Values estimated by a neural network (not calculations):

Al₄CuGaO₈ [F4̄3m] (at 300 K) was studied in ML-r2SCAN meta-GGA, where its lattice thermal conductivity without isotope scattering equals 8 W/m·K.

AlSb(001) covered by Au₃In was studied in ML-r2SCAN meta-GGA, where its interfacial energy per unit area (γ_int) equals 0.1 J/m^2.

Within ML-r2SCAN meta-GGA, the (001) surface plane of AlFe₂Ni₄Zn [P4/mmm] is found to have a surface energy of 2.3 J/m^2.

Within ML-r2SCAN with HSE06's shift, amorphous B₀.₅₁Si₀.₄₉OxNy (N/(N+O) = 0.38) (remark: a learned potential made the glass; this method failed a lab check) is found to have a predicted optical gap E_opt from Tauc extrapolation of 5.2 eV.

amorphous Al₁₃Co₅₇Si₃₀ was studied in ML-r2SCAN meta-GGA (remark: a learned potential made the glass; the modulus is about 15% above a fully relaxed glass's), where its Young's modulus equals 187 GPa.

amorphous As₂₉In₆Se₄₉W₁₆ was studied in ML-r2SCAN+rVV10 (remark: a learned potential made the glass), where its mass density equals 5.6 g/cc.

Within ML-r2SCAN meta-GGA, the (100) surface plane of CrMg₆S₈ [Fm3̄m] is found to have a workfunction of 5.6 eV.

Br_{O} in AgVO₃ (silver metavanadate) [R3̄c] was studied in ML-r2SCAN with HSE06 band edges (remark: further charges may be stable), where its E(+/0) - E_VBM equals 1.6 eV.

amorphous C69Si14N17 at 2.683 g/cm³ was studied in ML-r2SCAN+rVV10 (remark: a learned potential made the glass), where its Young's modulus equals 294 GPa.

Within ML-HSE06+SOC, Zn0.25Cd0.75S0.5Te0.5/MgS0.625Te0.375 on In0.375Al0.625As(001) (remark: this method failed a lab check) is found to have a valence band step from MgS₀.₆₂₅Te₀.₃₇₅ to Zn₀.₂₅Cd₀.₇₅S₀.₅Te₀.₅ of 0.5 eV.

Within ML-r2SCAN+U, CuMnPS₆ [P3̄1c] is found to have a modulus of elasticity in shear of 23 GPa.

Ba in dilute solid solution in fcc aluminum was studied in ML-r2SCAN meta-GGA, where its enthalpy of dissolution of the solute from its elemental form equals 3.2 eV.

Within ML-r2SCAN+rVV10, double-layer WCoSeO₆ (remark: this method failed a lab check) is found to have a work of adhesion (Wad) of 0.49 J/m^2.

amorphous Zr80Ba14Ge6 oxide was studied in ML-r2SCAN+rVV10 (remark: a learned potential made the glass), where its Young's modulus equals 110 GPa.

Within ML-r2SCAN meta-GGA, the (11-20) surface of Sc2Ni3In [P-3m1] is found to have a ΔE_ads(NH₃) at the r²SCAN level of -1.0 eV.

Within ML-r2SCAN+rVV10, Cm ScAl3N4(010) [wurtzite (11-20)] on P21/c LaTaO4(100) (remark: this method failed a lab check) is found to have an ideal work of separation (W_sep) of 1.6 J/m^2.